ML estimates (not calculations):

| Crystal | Symmetry | Method | Result |
|---|---|---|---|
| TiNbMoNi | F-43m | ML-r²SCAN | ħω_p 4.04 eV |
| La3Al4Si2 | P-62m | ML-r²SCAN | ħω_p 2.81 eV |
| HfRu5Cu2 | P-6m2 | ML-r²SCAN | ħω_p 4.18 eV |
| TaGaCa | I4mm | ML-r²SCAN | ħω_p 3.92 eV |
| NbNi2As3 | Pnma | ML-r2SCAN+rVV10 | ħω_p 2.96 eV |
| Pd6Cu5S | Immm | ML-r²SCAN | ħω_p 3.54 eV |
| Ba3Ni2Sn3O3 | Cc | ML-r2SCAN+U | ħω_p 1.84 eV |
| SrPtV | P-6m2 | ML-r2SCAN+rVV10, from the Fermi surface | mean plasma frequency 3.03 eV |